Neither calculated nor measured, every value below is a machine-learned model's estimate of what the named method would find. Some random noise has been added.

With exchange and correlation described by ML-estimated HSE06, the pair binding energy (energy of the isolated neutral defects minus that of the neutral pair) for the 1NN complex of Te on the O sublattice with interstitial O in MgO is about -0.1 eV.
The ML-estimated HSE06 pair binding energy for a single S atom replacing Se with an adsorbed Ta atom as its nearest neighbour in monolayer MoSe2 (remark: all defects neutral) is 0.5 eV.
The defect binding energy (pair and separate parts all uncharged, positive means bound) for the nearest-neighbour pair of a single B interstitial and a single As atom replacing Te in zinc-blende CdTe, according to ML-estimated HSE06, is 2.3 eV.
For Si with Al at an interstitial site sitting right next to a single Pd interstitial, the binding energy (drop in energy from two distant neutral defects to one neutral pair) expected from ML-estimated HSE06 is 0.8 eV.
In this work, the overall binding energy for a vacancy whose nearest neighbours include two Se and two Si in germanium (remark: all defects neutral) at the ML-estimated HSE06 level is about 3.9 eV.
The ML-estimated HSE06 value of the pair dissociation energy (energy needed to split the neutral pair into isolated neutral defects) for Si (Fd-3m) containing the Pt interstitial and substitutional Mg as nearest neighbours is 3.2 eV.
The ML-estimated r2SCAN number for the best-site segregation energy of Zn at an interstitial site where TaB2 (AlB2 type) meets Si(001) (remark: an idealized interface) is about -2.41 eV.
Turning to a complex of a single C interstitial and an empty P lattice site at nearest-neighbour separation in GaP (F-43m), the ML-estimated HSE06 neutral binding energy (referenced to the two isolated neutral defects, positive if pairing is favoured) amounts to 4.53 eV.
The pair dissociation energy (energy needed to split the neutral pair into isolated neutral defects) obtained with ML-estimated HSE06 for CeO2 (Fm-3m) containing interstitial H and the Hf interstitial as nearest neighbours is 0.53 eV.
Result for Te at a site normally held by O and B at an interstitial site on neighbouring sites in Ga2O3 (C2/m) (remark: all defects neutral), ML-estimated HSE06 level, pair binding energy: about -2.0 eV.
In the ML-estimated HSE06 description of an interstitial Fe atom held at the vacancy-dopant cluster N2V in silicon, the trapping energy (energy released when the neutral cluster binds one more neutral interstitial) is 1.10 eV.
When a defect pair in germanium with the Mo interstitial next to one Fe atom in an interstitial position is treated with ML-estimated HSE06, the neutral-pair binding energy (positive when the pair is more stable than its separate neutral parts) is about 1.45 eV.
Note on zinc-blende ZnTe with the B_i defect sitting right next to interstitial Cl: neutral-pair binding energy (positive when the pair is more stable than its separate neutral parts) with ML-estimated HSE06 is 2.9 eV.
